Estimates, from a fitted model

Columns: ML-estimated formation enthalpy [eV/atom]; ML-estimated highest phonon frequency ω_max [cm⁻¹]; ML-estimated thermal conductivity κ [W/(cm K)]
Rh1 Sn3: -0.36 210 0.11
GdNb2: -0.02 200 0.13
Te0.11Se0.89 (P3_121, No. 152): -0.01 230 0.012
silver hexafluorophosphate (AgPF6): -2.41 900 0.008
GdIr1.9Rh0.1: -0.71 220 0.10
Ag2 Te2 Tl1: -0.16 150 0.049
La3CdBr11: -2.09 190 0.0051
aluminum dichloride (AlCl2): -1.55 520 0.026
SeF6: -1.62 840 0.015
Ni3Na2: 0.09 320 0.35
CrBiBr2O2: -1.46 600 0.017
Co2 Hf1 Zn1: -0.37 240 0.39
I1 La1 Se1: -2.06 180 0.010
B4 Pb1: 0.09 1200 0.30
Na2MnO3: -1.95 620 0.031
Cl9 I7 K1 O9 Sb1: -0.61 760 0.010
Ag2 Cs1 O4 P1 (I-42m, No. 121): -1.68 990 0.008
TiAl0.58Zn2.42: -0.29 310 0.29
F1 Pr1 Se1: -3.17 290 0.026
F6 Pd1 Tl2: -1.77 550 0.011
Ba2Zn3H10 (C2/m): -0.31 1600 0.022
Cu2 H3: 0.14 1500 0.067
Cu1 W5: 0.13 260 0.31
AsAg2: 0.04 170 0.15